To the reader: each result here is what a machine-learned model estimates the named functional would give, not a calculation or measurement. Some random noise has been added.

With exchange and correlation described by ML-predicted r2SCAN+rVV10, the work of adhesion (energy per area to part the interface into relaxed surfaces, leaving the impurity where the energy is lower) for Cd(0001)/litharge-type SnO(001) with 5.2e14 atoms/cm² of O between film and substrate (remark: this method failed a lab check: a work of adhesion's change between two substrates) is 0.7 J/m2.
If you need the impurity-modified work of separation for Rh(001) on Si3N4(0001) (β-silicon nitride structure) with H at a coverage of 0.80 ML where the two meet (remark: not checked against measurements), ML-predicted r2SCAN gives about 1.0 J/m².
The ML-predicted r2SCAN result for the work of separation (relaxed, with the impurity staying on whichever surface gives the lower energy) of an overlayer of Au(111) on pseudobrookite-type Ta3N5(011) with a sheet density of 8.9e14 C atoms per cm² at the buried interface (remark: not checked against measurements) is about 0.6 J/m2.
In the case of the Sc(0001)/spinel-type MgAl2O4(001) boundary decorated with 11.5 atoms of O per square nanometre (remark: not checked against measurements), the work of separation from ML-predicted r2SCAN is 1.25 J/m².
Within ML-predicted r2SCAN+rVV10, the separation energy per unit area (after relaxation, impurity kept on the side that minimizes the energy) for Rh(111) in contact with LiGaO2(010) (β-NaFeO2 structure) across an interface containing 5.0 atoms of F per square nanometre (remark: this method failed a lab check: a work of adhesion's change between two substrates) comes to about 1.45 J/m².
We consider LaOBr(001) (matlockite structure) covered first with 10.5 Ti atoms per square nanometre and then with W(110) (remark: not checked against measurements), for which the ML-predicted r2SCAN relaxed film-substrate work of separation is 0.6 J/m².
With the ML-predicted r2SCAN functional, the work of separation (relaxed, with the impurity staying on whichever surface gives the lower energy) for Cu(001) deposited over 4.8e14 atoms/cm² of Mg on ScB2(10-11) (aluminium diboride structure) (remark: not checked against measurements) works out to 2.7 J/m².
Based on ML-predicted r2SCAN+rVV10, the work of adhesion (energy per area to part the interface into relaxed surfaces, leaving the impurity where the energy is lower) for Ca(111) bonded to B-ended CuAl2-type W2B(001) with H at 1.67 monolayer coverage in between (remark: this method has passed no lab check, and failed one on pairs that react) is estimated at 1.3 J/m².
The entry for the Rh(111)-on-LiNbO3(11-20) (lithium niobate structure) interface carrying 3/4 ML of Cl (remark: not checked against measurements) records the ML-predicted r2SCAN work of separation after relaxation as 0.1 J/m2.
The ML-predicted r2SCAN number for the relaxed interfacial work of separation of V(110)/Ti5Si3(10-10) (Mn5Si3 structure) with 5.3e14 H atoms per square centimetre between film and substrate (remark: not checked against measurements) is about 4.2 J/m2.
